Estimates for ideal, clean interfaces

Q: What does estimated r2SCAN+rVV10 give for Sn(100) [I4$_{1}$/amd] on top of InTaO$_{4}$(010) [P2/c] (remark: this method failed a lab check: work of separation)?
A: The ideal work of separation (W$_{sep}$) is 0.73 J m-2.

Task: estimate the estimated r2SCAN+rVV10 result for CaAg(010) [Cmcm] on top of Ti$_{6}$Ge$_{5}$(110) [Ibam].
Answer: ideal work of separation (W$_{sep}$) 2.04 J m-2

Task: estimate the estimated r2SCAN+rVV10 result for PtSe$_{2}$(0001) [P-3m1] on top of MoSi$_{2}$(001) [I4/mmm].
Answer: ideal work of separation (W$_{sep}$) 0.92 J m-2

Task: estimate the estimated r2SCAN+rVV10 result for MgAg(110) [Pm-3m] on top of TiNiSn(110) [F-43m] (remark: this method failed a lab check: work of separation).
Answer: ideal work of separation (W$_{sep}$) 2.45 J m-2

Q: What does estimated r2SCAN+rVV10 give for P6/mmm YGa2(0001) on Pnnm InS(101) (remark: this method failed a lab check: work of separation)?
A: The ideal work of separation (W$_{sep}$) is 2.46 J m-2.

Task: estimate the estimated r2SCAN+rVV10 result for Na$_{3}$PaF$_{8}$(110) [I4/mmm] on top of Si(110) [Fd-3m].
Answer: ideal work of separation (W$_{sep}$) 0.78 J m-2

Task: estimate the estimated r2SCAN+rVV10 result for InGaSb$_{2}$(100) [P-4m2] [zincblende (110)] on top of La$_{2}$Zr$_{2}$O$_{7}$(110) [Fd-3m].
Answer: ideal work of separation (W$_{sep}$) 0.48 J m-2

Task: estimate the estimated r2SCAN+rVV10 result for V$_{3}$Ge(111) [Pm-3n] on top of ZrIr$_{3}$(111) [Pm-3m].
Answer: ideal work of separation (W$_{sep}$) 4.67 J m-2

Q: What does estimated r2SCAN+rVV10 give for Fm-3m Co2MnAl(110) on Fd-3m SrPd2(111)?
A: The ideal work of separation (W$_{sep}$) is 2.32 J m-2.

Q: What does estimated r2SCAN+rVV10 give for TaNi$_{2}$(110) [I4/mmm] on top of BN(0001) [P6$_{3}$/mmc] (remark: this method failed a lab check: work of separation)?
A: The ideal work of separation (W$_{sep}$) is 0.68 J m-2.

Q: What does estimated r2SCAN+rVV10 give for FeAl$_{3}$Si$_{2}$(100) [Pbcn] on top of MgF$_{2}$(100) [P4$_{2}$/mnm] (remark: this method failed a lab check: work of separation)?
A: The ideal work of separation (W$_{sep}$) is 0.64 J m-2.

Q: What does estimated r2SCAN+rVV10 give for Th(111) [Fm-3m] on top of ScNi$_{2}$(111) [Fd-3m]?
A: The ideal work of separation (W$_{sep}$) is 3.65 J m-2.

Task: estimate the estimated r2SCAN+rVV10 result for ThP(100) [Fm-3m] on top of TiSi$_{2}$(111) [Fddd].
Answer: ideal work of separation (W$_{sep}$) 1.52 J m-2

Task: estimate the estimated r2SCAN+rVV10 result for FePt(101) [P4/mmm] on top of AgInSe$_{2}$(110) [I-42d] (remark: this method failed a lab check: work of separation).
Answer: ideal work of separation (W$_{sep}$) 1.53 J m-2

Task: estimate the estimated r2SCAN+rVV10 result for Be(0001) [P6$_{3}$/mmc] on top of PbTiO$_{3}$(100) [Pm-3m] (remark: this method failed a lab check: work of separation).
Answer: ideal work of separation (W$_{sep}$) 1.27 J m-2

Q: What does estimated r2SCAN+rVV10 give for MnPt(001) [P4/mmm] on top of Cu$_{3}$TaS$_{4}$(100) [P-43m] (remark: this method failed a lab check: work of separation)?
A: The ideal work of separation (W$_{sep}$) is 1.66 J m-2.

Q: What does estimated r2SCAN+rVV10 give for P63/mmc VP(10-10) on Pm-3m CsPbF3(110) (remark: this method failed a lab check: work of separation)?
A: The ideal work of separation (W$_{sep}$) is 0.62 J m-2.

Q: What does estimated r2SCAN+rVV10 give for BiVO$_{4}$(010) [Pbcn] on top of YAlO$_{3}$(100) [Pnma]?
A: The ideal work of separation (W$_{sep}$) is 1.34 J m-2.

Q: What does estimated r2SCAN+rVV10 give for ThN(100) [Fm-3m] on top of ZrO$_{2}$(100) [Pca2$_{1}$] (remark: this method failed a lab check: work of separation)?
A: The ideal work of separation (W$_{sep}$) is 2.49 J m-2.

Task: estimate the estimated r2SCAN+rVV10 result for La(111) [Fm-3m] on top of Co(110) [Fm-3m].
Answer: ideal work of separation (W$_{sep}$) 3.74 J m-2

Q: What does estimated r2SCAN+rVV10 give for Au(110) [Fm-3m] on top of Pd$_{3}$Te$_{2}$(010) [Cmcm]?
A: The ideal work of separation (W$_{sep}$) is 2.04 J m-2.

Q: What does estimated r2SCAN+rVV10 give for BN(0001) [P6$_{3}$/mmc] on top of CaCd$_{2}$Sb$_{2}$(10-11) [P-3m1]?
A: The ideal work of separation (W$_{sep}$) is 0.27 J m-2.

Q: What does estimated r2SCAN+rVV10 give for TaN(10-10) [P-6m2] on top of SnO$_{2}$(101) [P4$_{2}$/mnm] (remark: this method failed a lab check: work of separation)?
A: The ideal work of separation (W$_{sep}$) is 1.55 J m-2.

Task: estimate the estimated r2SCAN+rVV10 result for BiOI(001) [P4/nmm] on top of In$_{4}$Se$_{3}$(100) [Pnnm].
Answer: ideal work of separation (W$_{sep}$) 0.32 J m-2